Approximate values: calculated results with some random noise added.

Our approximate HSE06 estimate of the migration barrier within the (0 0 1) plane for Mg migration by the vacancy mechanism in YOF (R-3m, rhombohedral, on Y's site, paired with a vacancy of Y, charge -4) (remark: 1 of the search's elastic bands or relaxations gave no result, which could hide a lower path; The guest and the vacancy have formal charges of one sign, so they may repel, and be kept together only by the definition) is 3.03 eV.
The approximate HSE06 prediction for the migration barrier along [0 0 1] of K interstitial migration in HfZrO4 (#7, ordered ferroelectric, q = +1) is about 1.7 eV.
According to approximate r2SCAN, the 3D migration energy barrier E_m for B migration by the interstitial mechanism in W (Im-3m, bcc) equals about 1.97 eV.
For Co interstitial migration in Cu2O (#224, cuprite, q = 0, unpaired electrons: 3) (remark: The search reached its limit of time before it had tried every likely hop, so a lower path is likelier than usual; Not every hop of the path was converged in the final supercell), the 3D migration energy barrier E_m at the approximate r2SCAN level of theory is about 0.71 eV.
According to approximate HSE06, the 3D migration energy barrier E_m for Ar interstitial migration in LiTaO3 (#161, rhombohedral, q = 0) equals about 2.3 eV.
Result for the Li–vacancy pair moving on the Zn sublattice in ZnS (#216, zinc-blende, q = -3) (remark: The guest and the vacancy have formal charges of one sign, so they may repel, and be kept together only by the definition), approximate HSE06 level, 3D migration energy barrier E_m: about 1.0 eV.
Here the migration barrier along [0 0 1] for Cu interstitial migration in Si2N2O (#36, orthorhombic, q = +1) is given by approximate HSE06 as 0.39 eV.
We report the approximate r2SCAN migration barrier along [0 0 1] for B interstitial migration in TiO2 (#136, rutile, q = +3) as about 0.72 eV.
Estimated 3D migration energy barrier E_m for In interstitial migration in Y3Al5O12 (#230, garnet, q = +1) (approximate r2SCAN): 0.09 eV.
The approximate r2SCAN prediction for the 3D migration energy barrier E_m of the Hf–vacancy pair moving on the Sc sublattice in Sc2O3 (#206, bixbyite, q = -2) is about 2.9 eV.
Property: migration barrier within the (0 0 1) plane; system: the O–vacancy pair moving on the C sublattice in SiC (#186, 4H, q = 0); approximate r2SCAN value: about 3.11 eV.
